Surrogate-model predictions

| Formula | Method | Remark | Work of interfacial separation [J/m²] |
|---|---|---|---|
| cubic LuS(100) deposited on bct In(001) | ML-estimated r²SCAN+rVV10 | - | 1.08 |
| tetragonal TaO₂(100) deposited on polar orthorhombic ZrO₂(210) | ML-estimated r²SCAN+rVV10 | this method failed a lab check: work of separation | 2.17 |
| R-3m Y2C(0001) on Fm-3m NdN(100) | ML-estimated r²SCAN+rVV10 | this method failed a lab check: work of separation | 1.44 |
| fluorite-type PtIn₂(111) deposited on β-ZrMo₂O₈(20-1) | ML-estimated r²SCAN+rVV10 | this method failed a lab check: work of separation | 0.71 |